Estimates, from a fitted model

ML-estimated melting point [K]:
Nb5Ta is 2600
molybdenum dibromide (MoBr2) is 770
Sr2CuSi2O7 is 1800
Rb3CeI6 is 880
RbCSP is 590
CBr3 is 270
Ag3MgSb3S8 is 880
GePt3 is 1400
orthorhombic MnEuTe4Ge (Ama2) is 1000
Cs3LuF6 is 1200
CsCdFeS3 is 1100
EuHgCu2S4 is 1200
K3TbF6 is 1300
CrAg3Br3I3 is 700
TiMoS4 is 1400
CaMnC2O6 is 1300
RbSe2 is 710
HCl0.2I0.8 is 240
LuMg2 is 1200
K2Sb5Sn2Tb3 is 1300
Zn0.93Mn0.07O is 1900
Ga6Se7 is 1200
Ag2S5 is 660
Eu3H2I9Cl2 is 620
AsH5 is 160
BaNaTl8B6Pb2 is 910
Ru2As is 1600
BaZrAl2Si3 is 1600
Tl2PtCl4 is 650
CsO3 (I4/mcm) is 580
ordered Al0.5Ga0.5 is 490
cubic CsNi (Pm-3m) is 660